# ML estimates for materials that may not exist

compound  symmetry  theory  remark  result
rhombohedral RbYS2(10-14)/trigonal BaMg2Sb2(0001)  -  ML-r2SCAN+rVV10  this method failed a lab check  work of separation 0.74 J/m²
Sm3MgO  Cmcm  ML-r2SCAN  -  shear modulus 33.5 GPa
BaSn0.75Ti0.25O3/SrHfO3 on SrHfO3(001)  -  an ML model of a dielectric-dependent hybrid + spin-orbit coupling  this method failed a lab check  hole barrier from the first layer into the second 0.19 eV
monolayer PdS2 supported on ZrTe2  -  ML-r2SCAN+rVV10  -  unrelaxed work of separation 0.26 J/m²